Machine-learning estimates, not calculations

At the surrogate hybrid DFT (HSE06) level, Y on Sc's site next to interstitial vanadium (V, which isn't a vacancy) in cubic Sc2O3 [Ia-3] shows a binding energy E$_b$ (energy cost of separating the pair) for Fermi level at the conduction band minimum of 0.51 eV.